Machine-learning estimates, not calculations

compound; functional; remark; result
tetragonal Mo2B (211) on a cubic C (110) substrate; ML-estimated r2SCAN+rVV10; this method failed a lab check: work of separation; separation work 5.2 J m⁻²
Pmmn Ag3Sn(100) on I41/a CaMoO4(101); ML-estimated r2SCAN+rVV10; this method failed a lab check: work of separation; separation work 0.5 J m⁻²
hexagonal TiSe (10-10) on a bct Pa (101) substrate; ML-estimated r2SCAN+rVV10; -; separation work 2.5 J m⁻²
tetragonal TiAl (001) on an antiperovskite Ti3InN (100) substrate; ML-estimated r2SCAN+rVV10; -; separation work 3.8 J m⁻²
Cmcm Nb2B3(010) on C2/m Nb2Se(100); ML-estimated r2SCAN+rVV10; -; separation work 3.2 J m⁻²
tetragonal SrHCl (001) on a cubic CdS (100) substrate; ML-estimated r2SCAN+rVV10; -; separation work 0.6 J m⁻²
cubic SrTl (111) on a hexagonal MoS2 (0001) substrate; ML-estimated r2SCAN+rVV10; this method failed a lab check: work of separation; separation work 1.1 J m⁻²
layered antiperovskite Na4OI2 (001) on a tetragonal TeO2 (101) substrate; ML-estimated r2SCAN+rVV10; -; separation work 0.4 J m⁻²
hexagonal Zn (0001) on a trigonal HfS2 (0001) substrate; ML-estimated r2SCAN+rVV10; this method failed a lab check: work of separation; separation work 0.4 J m⁻²
P4/mmm TiAl(001) on I4/mmm ZrAl3(001); ML-estimated r2SCAN+rVV10; -; separation work 5 J m⁻²
orthorhombic Nb3B4 (001) on a spinel Ag2MoO4 (110) substrate; ML-estimated r2SCAN+rVV10; this method failed a lab check: work of separation; separation work 2.8 J m⁻²
TaN (10-10) [P-6m2] on a cubic InP (110) substrate; ML-estimated r2SCAN+rVV10; this method failed a lab check: work of separation; separation work 0.5 J m⁻²
bcc V (110) on a cubic NaCl (100) substrate; ML-estimated r2SCAN+rVV10; this method failed a lab check: work of separation; separation work 0.4 J m⁻²
hexagonal Ni3N (10-11) on a tetragonal Mo3B2 (110) substrate; ML-estimated r2SCAN+rVV10; -; separation work 5.4 J m⁻²
fcc Co (110) on a tetragonal Li2CN2 (100) substrate; ML-estimated r2SCAN+rVV10; this method failed a lab check: work of separation; separation work 1 J m⁻²
rhombohedral NaHF2 (11-20) on a tetragonal CuGaSe2 (110) substrate; ML-estimated r2SCAN+rVV10; -; separation work 0.6 J m⁻²
orthorhombic BaAg2 (011) on an orthorhombic Pt2Ge3 (100) substrate; ML-estimated r2SCAN+rVV10; -; separation work 1.7 J m⁻²
Nb (110) on an Al-terminated 211 MAX-type Ta2AlC (0001) substrate; ML-estimated r2SCAN+rVV10; this method has passed no lab check, and failed one on pairs that react; ideal work of separation (W_sep) 4.1 J m⁻²
Pm-3m TmTl(100) on Pca21 HfO2(100); ML-estimated r2SCAN+rVV10; this method failed a lab check: work of separation; separation work 2.9 J m⁻²
Pm-3m SmRh(100) on Pnma Sr3SiO(100); ML-estimated r2SCAN+rVV10; this method failed a lab check: work of separation; separation work 1.8 J m⁻²
P-6m2 MoP(0001) on Pm-3n V3Ge(111); ML-estimated r2SCAN+rVV10; -; separation work 5.5 J m⁻²
P3121 Se(10-10) on R-3c Fe2O3(0001); ML-estimated r2SCAN+rVV10; -; separation work 0.6 J m⁻²
cubic YH2 (111) on a monoclinic TaTe2 (20-1) substrate; ML-estimated r2SCAN+rVV10; -; separation work 1.4 J m⁻²
orthorhombic PdGe (101) on an orthorhombic AlO2H (100) substrate; ML-estimated r2SCAN+rVV10; this method failed a lab check: work of separation; separation work 0.5 J m⁻²